Approximate values from a learned model for materials that may not exist (not simulated directly)

Q: What does ML-HSE06 give for the (10-3) surface of GdCuOS (P21/c) (from the bulk band edges)?
A: The ionization potential is 5.04 eV.

Task: estimate the ML-r2SCAN result for LiRaLaF6 (P-31c).
Answer: conduction-band effective mass 4.7 mₑ

Task: estimate the ML-HSE06 result for the (010) surface of Dy2Ti2O7 (Cmc21) (from the bulk band edges) (remark: 4f levels left out).
Answer: ionization potential 7.93 eV

Task: estimate the ML-r2SCAN result for S3Al4 (P4/nmm).
Answer: bulk modulus B 63 GPa

Q: What does an ML model of the study of adsorption in HSE06 (starting from r²SCAN's structures) give for the (101̄2) surface of yttrium(III) phosphide (YP) (P6₃/mmc, #194)?
A: The Ead of O using HSE06 is -1.41 eV.

Task: estimate the ML-r²SCAN+rVV10 result for melt-quenched amorphous ZrO₂–Bi₂O₃–Nb₂O₅ (65.8 mol% ZrO₂, 27.5 mol% Bi₂O₃, 6.7 mol% Nb₂O₅) (remark: a learned potential made the glass).
Answer: mass per unit volume 6.75 g/cc

Q: What does ML-r²SCAN with HSE06's shift give for melt-quenched amorphous La₀.₇₉P₀.₂₁O₁.₅₈N₀.₀₈ (remark: a learned potential made the glass; this method failed a lab check)?
A: The predicted Tauc gap is 4.57 eV.

Q: What does ML-r²SCAN+rVV10 with HSE06 band edges give for the orthorhombic Nb₂B₃(010)/tetragonal CdSnP₂(110) interface (remark: this method failed a lab check)?
A: The electron injection barrier is 0.50 eV.